Ti7NbC16O48 (No. 2) | ML-r²SCAN | phonon-limited resistivity at 300 K: 96 μΩ cm
Pt4Ca3 (No. 148) | ML-r²SCAN | phonon-limited resistivity at 300 K: 33.2 μΩ cm
Zr2Mg2Y3 (No. 14) | ML-r²SCAN | phonon-limited resistivity at 300 K: 159 μΩ cm
Zr2Si (No. 189) | ML-r²SCAN | phonon-limited resistivity at 300 K: 38.1 μΩ cm
Fe7V (No. 187) | ML-GGA-PBEsol | phonon-limited resistivity at 300 K: 25.2 μΩ cm
Al2Nb3Ti3 (No. 47) | ML-r²SCAN | phonon-limited resistivity at 300 K: 77 μΩ cm
CoLa6As2 (No. 26) | ML-GGA-PBEsol | phonon-limited resistivity at 300 K: 319 μΩ cm
FeSb6Sn (No. 225) | ML-r²SCAN | phonon-limited resistivity at 300 K: 56 μΩ cm
Al5Dy2Si18B8 (No. 160) | ML-r²SCAN | phonon-limited resistivity at 300 K: 38.5 μΩ cm
TaW3 (No. 71) | ML-r²SCAN | phonon-limited resistivity at 300 K: 4.8 μΩ cm
CuPd4Hf (No. 216) | ML-r²SCAN | phonon-limited resistivity at 300 K: 24.0 μΩ cm
Ba4Sr2YSc2Ru6 (Amm2) | ML-r²SCAN | phonon-limited resistivity at 300 K: 65 μΩ cm
Hf2Li2Si3 (No. 8) | ML-r²SCAN | phonon-limited resistivity at 300 K: 44.8 μΩ cm
YSi3 (Cmcm) | ML-r²SCAN | phonon-limited resistivity at 300 K: 25.4 μΩ cm
Cu4SiGe (I4/mcm) | ML-PBEsol + spin-orbit coupling | phonon-limited resistivity at 300 K: 13.6 μΩ cm
CuNi2As3 (No. 193) | ML-GGA-PBEsol | phonon-limited resistivity at 300 K: 19.6 μΩ cm